ML-HSE06 + spin-orbit coupling predicts that the GaP/GaAs heterojunction on a (110) ZnS0.625Te0.375 substrate (remark: this method failed a lab check) has a barrier height for electrons going from GaP to GaAs of -0.11 eV.
ML-HSE06 + spin-orbit coupling gives the GaAs1−xSbx (x = 0.9375)/AlAs1−xSbx (x = 0.6875) heterojunction on a (110) GaSb substrate (remark: this method failed a lab check) a barrier height for electrons going from GaAs0.0625Sb0.9375 to AlAs0.3125Sb0.6875 of 0.44 eV.
ML-HSE06 + spin-orbit coupling gives the ZnxCd1−xSe (x = 0.4375)/InxGa1−xP (x = 0.625) heterojunction on a (001) InAs substrate (remark: this method failed a lab check) a barrier height for electrons going from Zn0.4375Cd0.5625Se to In0.625Ga0.375P of 0.04 eV.
ML-HSE06 + spin-orbit coupling gives the Sn/Si1−xGex (x = 0.25) heterojunction on a (001) Ge substrate (remark: this method failed a lab check) a barrier height for electrons going from Sn to Si0.75Ge0.25 of -0.56 eV.
ML-HSE06 + spin-orbit coupling gives the In0.75Ga0.25As0.5Sb0.5/In0.9375Al0.0625As0.5Sb0.5 heterojunction on a (110) AlSb substrate (remark: this method failed a lab check) a barrier height for electrons going from In0.75Ga0.25As0.5Sb0.5 to In0.9375Al0.0625As0.5Sb0.5 of 0.10 eV.
ML-HSE06 + spin-orbit coupling predicts that In0.625Al0.3125Ga0.0625As0.75P0.25/In0.75Ga0.25As0.125P0.875 on InP(110) (remark: this method failed a lab check) has a barrier height for electrons going from In0.625Al0.3125Ga0.0625As0.75P0.25 to In0.75Ga0.25As0.125P0.875 of -0.15 eV.
ML-HSE06 + spin-orbit coupling gives the Al0.5625Ga0.4375As0.0625Sb0.9375/In0.1875Al0.6875Ga0.125As heterojunction on a (001) In0.25Ga0.75As substrate (remark: this method failed a lab check) a barrier height for electrons going from Al0.5625Ga0.4375As0.0625Sb0.9375 to In0.1875Al0.6875Ga0.125As of 0.04 eV.
ML-HSE06 + spin-orbit coupling predicts that the AlN/In0.125Al0.375Ga0.5N heterojunction on a (10−10) GaN substrate (remark: this method failed a lab check) has a barrier height for electrons going from AlN to In0.125Al0.375Ga0.5N of -1.15 eV.
ML-HSE06 + spin-orbit coupling predicts that the Ge/AlxGa1−xAs (x = 0.3125) heterojunction on a (110) AlSb substrate (remark: this method failed a lab check) has a barrier height for electrons going from Ge to Al0.3125Ga0.6875As of 0.36 eV.
ML-HSE06 + spin-orbit coupling predicts that InAs/In0.625Ga0.375As0.8125P0.1875 on InP(001) (remark: this method failed a lab check) has a barrier height for electrons going from InAs to In0.625Ga0.375As0.8125P0.1875 of 0.19 eV.
ML-HSE06 + spin-orbit coupling gives the AlxGa1−xN (x = 0.5625)/Mg0.125Cd0.125Zn0.75O heterojunction on a (0001) ZnO substrate (remark: this method failed a lab check) a barrier height for electrons going from Al0.5625Ga0.4375N to Mg0.125Cd0.125Zn0.75O of -1.12 eV.
ML-HSE06 + spin-orbit coupling gives In0.125Ga0.875P/ZnS0.75Se0.25 on GaAs(110) (remark: this method failed a lab check) a barrier height for electrons going from In0.125Ga0.875P to ZnS0.75Se0.25 of -0.17 eV.